Surrogate-model predictions

When substitutional gallium on the indium sublattice next to an extra, interstitial chromium atom in bixbyite In2O3 is calculated with surrogate HSE06 (remark: shallow levels aren't counted), the transition level above valence band (+2/+1) is 2.2 eV.
We ran estimated HSE06 on a complex of Ba on the Al site and Ga in place of one Al atom in θ-Al2O3 and found that its association energy for Ba_Al(+1) + Ga_Al(0) + h⁺ → Ba_Al–Ga_Al(+2) is 0.15 eV.
When a complex of substitutional Re on the Hf sublattice and W replacing a Hf atom in monoclinic HfO2 is calculated with estimated HSE06 (remark: shallow levels aren't counted), the E_C − ε(-1/-2) is 0.71 eV.
We ran ML-estimated HSE06 on As on N's site next to Hf on Al's site in 2H-AlN (remark: shallow levels aren't counted) and found that its thermodynamic charge transition level (+2/+1) from the valence band is 0.74 eV.
When the first-neighbour pair formed by substitutional Be on the Zn site and the Ni interstitial in zinc-blende ZnTe is calculated with ML-predicted HSE06, the binding energy when E_F lies at the valence band's top is 0.09 eV.
We ran estimated HSE06 on a nearest-neighbor pair of a Zr_Ga substitution and Mn substituting for Ga in β-Ga2O3 in C2/m and found that its binding energy (attraction positive) for Mn_Ga(+1) + Zr_Ga(+1) → Mn_Ga–Zr_Ga(+2) is -0.26 eV.
When the Zn_Ge-N_i pair in SiGe, ordered as zinc blende (the real alloy is random) is calculated with ML-estimated HSE06, the binding energy (positive if they attract) (between neutral defects) is 1.38 eV.
When interstitial O diffusion in MoS2 in P63/mmc (bulk 2H, charge 0) is calculated with ML-HSE06, the migration barrier is 1.51 eV.
When B on Zn's site next to Mo on Zn's site in zinc-blende ZnSe is calculated with ML-predicted HSE06, the complex binding energy, B_Zn(+1) + Mo_Zn(+1) → B_Zn–Mo_Zn(+2) is -0.11 eV.
We ran ML-HSE06 on Ga on C's site next to interstitial F in 3C-SiC in F-43m (remark: shallow levels aren't counted) and found that its CBM-referenced depth of ε(+2/+1) is 1.7 eV.
When a complex of Na on the Ca site and a Si_Ca substitution in fluorite CaF2 is calculated with surrogate HSE06 (remark: shallow levels aren't counted), the +1/-1 charge-state transition energy above the VBM is 6.88 eV.
We ran ML-predicted HSE06 on the Ca_La-Li_La pair in rhombohedral LaAlO3 in R-3c and found that its energy gain upon Ca_La(0) + Li_La(+1) → Ca_La–Li_La(+1) is 0.74 eV.
We ran ML-estimated HSE on a rhenium substitutional on lanthanum neighboring a vanadium interstitial defect in hexagonal La$_{2}$O$_{3}$ in P$\bar{3}$m1 and found that its pairing energy (positive if bound) for neutral defects is 1.71 eV.
We ran ML-estimated HSE06 on interstitial Mn adjacent to substitutional Sb on the Si site in diamond cubic Si in Fd-3m and found that its Fermi-level-dependent binding energy at mid-gap is -0.22 eV.
We ran ML-predicted HSE06 on the Ca_In-V_Ga pair in In0.5Ga0.5As, with In and Ga in alternate (001) planes (the real alloy is mostly random) (remark: shallow levels aren't counted) and found that its position of the 0/-1 level above the VBM is 0.06 eV.
When the 1NN complex of the Y_Zn substitutional defect with Li at an interstitial site in zinc-blende ZnS is calculated with ML-HSE06 (remark: shallow levels aren't counted), the +2/0 thermodynamic level (from VBM) is 2.56 eV.
When interstitial Hf in the +4 charge state in YOF in R-3m (rhombohedral) is calculated with ML-estimated HSE06, the energy barrier for diffusion (excluding formation) is 2.41 eV.
We ran ML-r2SCAN on mobile interstitial N carrying total charge +3 in Cu2O in Pn-3m (cuprite) and found that its migration barrier is 1.04 eV.
When the As_O-Cd_Zr complex in monoclinic ZrO2 is calculated with ML-HSE06, the stabilization energy of the pair in As_O(-1) + Cd_Zr(-2) → As_O–Cd_Zr(-3) is -0.01 eV.
We ran ML-estimated HSE06 on interstitial Hf next to interstitial O in hafnon, HfSiO4 (remark: shallow levels aren't counted) and found that its transition level above valence band (0/-1) is 6.38 eV.
We ran surrogate HSE06 on the Fe_i-Mn_i pair in Hf0.5Zr0.5O2 in hafnia's polar orthorhombic form, with Hf and Zr in alternate (001) planes and found that its energy gain upon Fe_i(0) + Mn_i(-1) → Fe_i–Mn_i(-1) is 0.58 eV.
When a nearest-neighbor pair of Zn at a Ga site and an Al atom occupying an In site in crystalline InGaZnO4, with Ga and Zn ordered in rows is calculated with estimated HSE06 (remark: shallow levels aren't counted), the thermodynamic charge transition level (0/-1) from the valence band is 0.7 eV.
When the Ni interstitial in charge state +1 in Y3Al5O12 (garnet) is calculated with ML-predicted r2SCAN, the migration barrier is 0.5 eV.
When interstitially diffusing B carrying total charge +1 in WSe2 (bulk 2H) is calculated with ML-r2SCAN, the kinetic barrier to long-range diffusion is 1.06 eV.